A fitted model's guesses for real and hypothetical materials (not calculations).

ML-r2SCAN with HSE06 band edges run on SrAl2S4 (Fddd, no. 70), Cl_S center, optimal growth conditions for forming the defect (remark: further charges may be stable) finished: defect formation enthalpy with the Fermi energy at midgap = 0.66 eV
an ML model of the study of a defect (r2SCAN, against HSE06's band edges) run on MgAl2O4 (Pnma, no. 62), H_i center (remark: further charges may be stable) finished: E_form (mid-gap Fermi level, growth conditions favoring the defect) = 2.18 eV
ML-r2SCAN+rVV10 with HSE06 band edges run on SrLuCuTe3 (Cmcm, no. 63), F_Te center, optimal growth conditions for forming the defect (remark: further charges may be stable) finished: defect formation enthalpy with the Fermi energy at midgap = 2.09 eV
ML-r2SCAN with HSE06 band edges run on Zr2N2Se (P63/mmc, no. 194), As_Se center, optimal growth conditions for forming the defect (remark: further charges may be stable) finished: defect formation enthalpy with the Fermi energy at midgap = 0.41 eV
ML-r2SCAN with HSE06 band edges run on WO3 (Pna21, no. 33), V_W center, optimal growth conditions for forming the defect (remark: further charges may be stable) finished: defect formation enthalpy with the Fermi energy at midgap = 7.38 eV
an ML model of the study of a defect (r2SCAN+rVV10, against HSE06's band edges) run on Cu2MgSiTe4 (Pmn21), interstitial Ho (remark: further charges may be stable) finished: E_form (mid-gap Fermi level, growth conditions favoring the defect) = 3.52 eV
an ML model of the study of a defect (r2SCAN, against HSE06's band edges) run on GaN (P63mc, no. 186), Tl_Ga center (remark: further charges may be stable) finished: E_form (mid-gap Fermi level, growth conditions favoring the defect) = 3.42 eV
ML-r2SCAN with HSE06 band edges run on Cd2SnSiP4 (I-4, no. 82), Mn_Sn center, optimal growth conditions for forming the defect (remark: further charges may be stable) finished: defect formation enthalpy with the Fermi energy at midgap = 1.00 eV
ML-r2SCAN+rVV10 with HSE06 band edges run on CuAlSnSe4 (I-4, no. 82), Fe_Sn center, optimal growth conditions for forming the defect (remark: further charges may be stable) finished: defect formation enthalpy with the Fermi energy at midgap = 0.62 eV
an ML model of the study of a defect (r2SCAN+rVV10, against HSE06's band edges) run on Y4ScGe3Te9S3 (P-1), Te vacancy (remark: further charges may be stable) finished: E_form (mid-gap Fermi level, growth conditions favoring the defect) = 1.26 eV
ML-r2SCAN with HSE06 band edges run on BaBi2S4 (C2/c), Li on S's site, in the growth that favours it most (remark: further charges may be stable) finished: defect formation enthalpy with the Fermi energy at midgap = 0.87 eV
ML-r2SCAN with HSE06 band edges run on Hf2Zn3S3O16 (R3c, no. 161), V_O center, optimal growth conditions for forming the defect (remark: further charges may be stable) finished: defect formation enthalpy with the Fermi energy at midgap = 1.42 eV
ML-r2SCAN with HSE06 band edges run on Cu2CdGeSe2S2 (Fmm2), Tb on Cd's site, in the growth that favours it most (remark: further charges may be stable) finished: defect formation enthalpy with the Fermi energy at midgap = 1.22 eV
ML-r2SCAN+rVV10 with HSE06 band edges run on MgCdTe2 (P-4m2, no. 115), Mg_Cd center, optimal growth conditions for forming the defect (remark: further charges may be stable) finished: defect formation enthalpy with the Fermi energy at midgap = -0.02 eV
ML-r2SCAN with HSE06 band edges run on LiHgZn2AlS5 (P1, no. 1), Hg_Li center, optimal growth conditions for forming the defect (remark: further charges may be stable) finished: defect formation enthalpy with the Fermi energy at midgap = 0.12 eV
ML-r2SCAN with HSE06 band edges run on Mg3BN3 (P4/mmm, no. 123), Li_Mg center, optimal growth conditions for forming the defect (remark: further charges may be stable) finished: defect formation enthalpy with the Fermi energy at midgap = 0.40 eV
an ML model of the study of a defect (r2SCAN, against HSE06's band edges) run on AgVO3 (Cm, no. 8), Sn_V center (remark: further charges may be stable) finished: E_form (mid-gap Fermi level, growth conditions favoring the defect) = 1.81 eV
ML-r2SCAN with HSE06 band edges run on AgBiSCl2 (Cmcm, no. 63), O_S center, optimal growth conditions for forming the defect (remark: further charges may be stable) finished: defect formation enthalpy with the Fermi energy at midgap = 1.03 eV
ML-r2SCAN+rVV10 with HSE06 band edges run on InSiTe3 (P-31m, no. 162), N_Te center, optimal growth conditions for forming the defect (remark: further charges may be stable) finished: defect formation enthalpy with the Fermi energy at midgap = 3.49 eV
ML-r2SCAN with HSE06 band edges run on Ca3(PO4)2 (R-3m, no. 166), vanadium substitutional on Ca, optimal growth conditions for forming the defect (remark: further charges may be stable) finished: defect formation enthalpy with the Fermi energy at midgap = 1.42 eV
an ML model of the study of a defect (r2SCAN, against HSE06's band edges) run on SiC (F-43m, no. 216), O_i center (remark: further charges may be stable) finished: E_form (mid-gap Fermi level, growth conditions favoring the defect) = 5.05 eV
ML-r2SCAN with HSE06 band edges run on Mg10Sn2Ge3Se20 (I41/a, no. 88), Se_Ge center, optimal growth conditions for forming the defect (remark: further charges may be stable) finished: defect formation enthalpy with the Fermi energy at midgap = 1.67 eV
ML-r2SCAN with HSE06 band edges run on Ba3MgNb2O9 (P-3m1), La on Ba's site, in the growth that favours it most (remark: further charges may be stable) finished: defect formation enthalpy with the Fermi energy at midgap = -1.54 eV